# Approximate values from a learned model for known or invented materials (not simulated directly)

amorphous Ga49Nb20S31 by ML-r2SCAN+rVV10 (remark: a learned potential made the glass) → material density 5.31 g/cm3
orthorhombic Cs2CaS2 in Ibam, no. 72 by ML-r²SCAN → enthalpy of formation -1.69 eV/atom
FeSi-type chromium monosilicide by ML-r²SCAN → unscreened plasma frequency 2.02 eV
monoclinic LiMgSeS in Cc, no. 9, substitutional bromine impurity at the selenium site by ML-HSE06 (remark: further charges may be stable) → (1+/0) donor level above the valence band 1.25 eV
K4Pu3MgSbTe9 in Pm by ML-r2SCAN+rVV10 → enthalpy of formation -1.23 eV/atom
orthorhombic Na2GeCN2 in Amm2, no. 38, (010)-oriented surface by ML-r²SCAN → specific surface energy 0.37 J m-2
rhombohedral ordered Mg0.5Cd0.5O in R-3m, no. 166 by ML-r2SCAN and PBEsol+U → electronic contribution to the dielectric constant 4.59
tetragonal Fe60CoIr3 in I4mm, no. 107 by ML-r²SCAN → modulus of rigidity (G) 67 GPa